Estimates for ideal, clean interfaces

Formula  Theory  Remark  W$_{sep}$ [J m⁻²]
tetragonal HfO$_{2}$(001) on a monoclinic ScNbO$_{4}$(110) substrate  ML-estimated r2SCAN+rVV10  -  1.53
fcc Co(100) on a cubic Ca$_{3}$SnO(110) substrate  ML-estimated r2SCAN+rVV10  this method failed a lab check: work of separation  1.71